crystal  space group  system  theory  remark  result
SiC  F-43m  P on Si's site  ML-HSE  further charges may be stable  acceptor ionization energy (0/-) 2.72 eV
monoclinic PmGe₇ (001) surface  C2/m, #12  -  ML-r2SCAN+D4  -  work function φ 4.35 eV
hexagonal LiSr₈Nb₃O₁₅  P6₃/m, #176  -  ML-r²SCAN  -  estimated band-gap energy 0.40 eV
monoclinic BiSbSe₃  P2₁/c, #14  -  ML-G0W0 with spin-orbit coupling  -  estimated band-gap energy 1.24 eV